Surrogate-model predictions

According to surrogate r2SCAN+rVV10, Zn(0001) on PdSi(111) (MnP structure) (remark: this method has passed no lab check, and failed one on pairs that react) has a work of separation of 1.6 J/m².
At the surrogate r2SCAN+rVV10 level, the P2/c InNbO4(010)/I-42d AgInS2(110) interface shows a work of separation of 0.6 J/m².